Formula & Space group & Functional & Energy of formation [eV per atom] \\
\hline
Ca3O2(SO4) & Ccce, no. 68 & ML-r2SCAN+rVV10 & -2.70 \\
B3Pd9Rh6O5 & I4/mmm, no. 139 & ML-r²SCAN & -0.50 \\
Ta3InB2 & P63/mmc & ML-r²SCAN & -0.50 \\
InNiPd4 & Pn-3m, no. 224 & ML-r²SCAN & -0.25 \\
Y2AuSi3 & Fddd, no. 70 & ML-r²SCAN & -0.84 \\
Ta4V5Ga2PC4 & P-4m2, no. 115 & ML-r²SCAN & -0.65 \\
Hf11Sc2Bi2P2 & P-3m1, no. 164 & ML-r²SCAN & -0.45 \\
ZrCu3Pt4 & I4/mmm & ML-r²SCAN & -0.56 \\
PaTiSb2N2 & P4/mmm & ML-r²SCAN & -1.13 \\
SrGdMnGeO6 & P2_1, no. 4 & ML-r2SCAN+U & -2.78 \\
B9H10ClFO2S & P-1, no. 2 & ML-r2SCAN+rVV10 & -0.51 \\
IrSi2O6 & I-42d, no. 122 & ML-HSE06 & -2.07 \\
Na3GaF6 & R-3 & ML-r²SCAN & -3.04 \\
Nb5Fe3 & I4/mcm, no. 140 & ML-r²SCAN & 0.08 \\
ZnBe2Si3N6 & C2, no. 5 & ML-r²SCAN & -1.20 \\
Nb14WAl & P4/mmm, no. 123 & ML-r²SCAN & -0.04 \\